Surrogate-model predictions

V5Si3(100)/MgBr2(0001) interface by estimated r2SCAN+rVV10 (remark: this method failed a lab check: work of separation) => interface separation energy 0.49 J/m^2
SrGa4(112)/ThCl4(001) interface by estimated r2SCAN+rVV10 (remark: this method failed a lab check: work of separation) => interface separation energy 0.58 J/m^2
YPt2(111)/MgAl2C2(0001) interface by estimated r2SCAN+rVV10 (remark: this method failed a lab check: work of separation) => interface separation energy 2.56 J/m^2
V(110) on Si2N2O(110) (sinoite structure) by estimated r2SCAN+rVV10 (remark: this method failed its lab check) => work of interfacial separation per unit area 2.82 J/m^2
BaMoO3(100)/LaSn3(110) interface by estimated r2SCAN+rVV10 => interface separation energy 1.83 J/m^2
Th3P4(110)/As2Te3(201) interface by estimated r2SCAN+rVV10 => interface separation energy 1.02 J/m^2
VTc(100)/SnSe2(0001) interface by estimated r2SCAN+rVV10 (remark: this method failed a lab check: work of separation) => interface separation energy 3.72 J/m^2
Fm-3m TaC(100) on P-4m2 InGaSb2(001) [zincblende (100)] by estimated r2SCAN+rVV10 (remark: this method failed a lab check: work of separation) => interface separation energy 1.19 J/m^2
Fd-3m LaPt2(110) on Cmcm ZrGe2(010) by estimated r2SCAN+rVV10 => interface separation energy 2.87 J/m^2
Mo(100)/CaSO4(001) interface by estimated r2SCAN+rVV10 (remark: this method failed a lab check: work of separation) => interface separation energy 0.7 J/m^2
Tl(10-10)/YB4(100) interface by estimated r2SCAN+rVV10 => interface separation energy 1.5 J/m^2
P-3m1 Co2AlSi2(01-11) on Pbcm PbO(100) by estimated r2SCAN+rVV10 (remark: this method failed a lab check: work of separation) => interface separation energy 0.41 J/m^2
Au(001) on top of Sn-terminated 211 MAX-type Zr2SnC(0001) by estimated r2SCAN+rVV10 (remark: this method has passed no lab check, and failed one on pairs that react) => work of interfacial separation per unit area 2.35 J/m^2
Fm-3m Cu(110) on Fm-3m Pt(110) by estimated r2SCAN+rVV10 => interface separation energy 4.03 J/m^2
Fm-3m La(100) on P63/mcm Ti5Si3(0001) by estimated r2SCAN+rVV10 => interface separation energy 2.66 J/m^2
CoAl(110) on Al2O3(11−20) (corundum structure) by estimated r2SCAN+rVV10 (remark: this method failed a lab check: a work of adhesion's change between two substrates) => work of interfacial separation per unit area 1.77 J/m^2
NiSb2(010)/TaSi2(10-10) interface by estimated r2SCAN+rVV10 => interface separation energy 2.28 J/m^2
Ba(110) on top of rhombohedral trifluoride-type AlF3(11−20) by estimated r2SCAN+rVV10 (remark: this method failed a lab check: a work of adhesion's change between two substrates) => work of interfacial separation per unit area 0.61 J/m^2
WN(0001)/BaAg5(0001) interface by estimated r2SCAN+rVV10 => interface separation energy 3.01 J/m^2
Pm-3m TbZn(100) on Pnma HfSi(210) by estimated r2SCAN+rVV10 => interface separation energy 2.82 J/m^2
Ti3Al(0001)/V(100) interface by estimated r2SCAN+rVV10 => interface separation energy 3.95 J/m^2
P63/mmc Tc(10-10) on P-3m1 HfTe2(0001) by estimated r2SCAN+rVV10 => interface separation energy 1.38 J/m^2
RuAl(110) on top of FeB-type ZrSi(111) by estimated r2SCAN+rVV10 (remark: this method has passed no lab check, and failed one on pairs that react) => work of interfacial separation per unit area 3.59 J/m^2
TiN(001) on top of matlockite-type BiOCl(001) by estimated r2SCAN+rVV10 (remark: this method failed a lab check: a work of adhesion's change between two substrates) => work of interfacial separation per unit area 0.64 J/m^2
Pd2B(101)/cubic ZnS(110) interface by estimated r2SCAN+rVV10 (remark: this method failed a lab check: work of separation) => interface separation energy 1.08 J/m^2
ScNi2(100)/PrPt2(100) interface by estimated r2SCAN+rVV10 => interface separation energy 3.6 J/m^2
LiPd(10-11)/NbB2(10-11) interface by estimated r2SCAN+rVV10 => interface separation energy 2.53 J/m^2
Ti5Se4(110)/SrMg2N2(10-11) interface by estimated r2SCAN+rVV10 (remark: this method failed a lab check: work of separation) => interface separation energy 1.28 J/m^2
Sb2Te2Se(0001)/Ge4As2Te7(0001) interface by estimated r2SCAN+rVV10 => interface separation energy 0.33 J/m^2
I41/amd GdVO4(110) on R-3m LiRhO2(0001) by estimated r2SCAN+rVV10 => interface separation energy 0.75 J/m^2
Pb(001) on top of Si-terminated W5Si3-type W5Si3(110) by estimated r2SCAN+rVV10 (remark: this method has passed no lab check, and failed one on pairs that react) => work of interfacial separation per unit area 1.09 J/m^2
YSb(100)/Zr5Te4(110) interface by estimated r2SCAN+rVV10 => interface separation energy 0.72 J/m^2